Machine-learning estimates, not calculations

* Ni3Sn4(001) [C2/m]/Ca4As2O(001) [I4/mmm] junction: ML-r2SCAN+rVV10 (remark: this method failed a lab check: work of separation) separation work 1.01 J m⁻²
* Nb3Au(100) [Pm-3n]/ZnSiN2(010) [Pna21] junction: ML-r2SCAN+rVV10 (remark: this method failed a lab check: work of separation) separation work 3.37 J m⁻²
* Cmcm CrB(010) on P63/mcm Ti5Si3(10-10): ML-r2SCAN+rVV10 separation work 5.23 J m⁻²
* Pm-3m NdZn(110) on Fd-3m LuIr2(110): ML-r2SCAN+rVV10 separation work 3.74 J m⁻²
* Co(0001)–ThO2(110) interface: ML-r2SCAN+rVV10 (remark: this method failed a lab check: a work of adhesion's change between two substrates) ideal work of separation (W_sep) 1.09 J m⁻²
* CuZn(110)–HfSi(210) interface: ML-r2SCAN+rVV10 (remark: this method has passed no lab check, and failed one on pairs that react) ideal work of separation (W_sep) 2.65 J m⁻²
* Ho(10-10) [P63/mmc]/PdCu3(100) [Pm-3m] junction: ML-r2SCAN+rVV10 separation work 3.54 J m⁻²
* SrHCl(001) [P4/nmm]/AuI(001) [P42/ncm] junction: ML-r2SCAN+rVV10 separation work 0.25 J m⁻²
* LuRh2(111) [Fd-3m]/PdCoO2(0001) [R-3m] junction: ML-r2SCAN+rVV10 separation work 4.77 J m⁻²
* Fm-3m Rb2PtCl6(111) on P42/mbc PdSe(100): ML-r2SCAN+rVV10 separation work 0.4 J m⁻²
* PrPt2(111) [Fd-3m]/NiSi2(111) [Fm-3m] junction: ML-r2SCAN+rVV10 separation work 3.06 J m⁻²
* Hf(10-10) [P63/mmc]/RbTmS2(10-14) [R-3m] junction: ML-r2SCAN+rVV10 (remark: this method failed a lab check: work of separation) separation work 1.61 J m⁻²
* PdSb2(110) [Pa-3]/Cu(100) [Fm-3m] junction: ML-r2SCAN+rVV10 separation work 2.28 J m⁻²
* NiB(110) [Cmcm]/PtIn2(111) [Fm-3m] junction: ML-r2SCAN+rVV10 separation work 2.34 J m⁻²
* La(001)–ZrO2-terminated BaZrO3(001) interface: ML-r2SCAN+rVV10 (remark: this method failed a lab check: a work of adhesion's change between two substrates) ideal work of separation (W_sep) 1.67 J m⁻²
* TaAs2(20-1) [C2/m]/CaMg2N2(0001) [P-3m1] junction: ML-r2SCAN+rVV10 (remark: this method failed a lab check: work of separation) separation work 1 J m⁻²